Surrogate-model predictions

Task: estimate the ML-estimated hybrid DFT (HSE06) result for a Ti_Hf-Se_O pair in ferroelectric orthorhombic HfO2 (remark: shallow levels aren't counted).
Answer: transition level above valence band (+6/+4) 0.64 eV

Q: What does ML-estimated hybrid DFT (HSE06) give for a Fe_i-Cl_i pair in 3C-SiC (F-43m) (remark: shallow levels aren't counted)?
A: The transition level above valence band (+3/+2) is 0.05 eV.

Q: What does surrogate hybrid DFT (HSE06) give for a Cu_i-Bi_C pair in diamond (C) (remark: shallow levels aren't counted)?
A: The transition level above valence band (+1/0) is 2.11 eV.

Task: estimate the ML-estimated hybrid DFT (HSE06) result for a Fe_i-Ga_O pair in alpha-quartz SiO2 (remark: shallow levels aren't counted).
Answer: transition level above valence band (+3/+2) 1.13 eV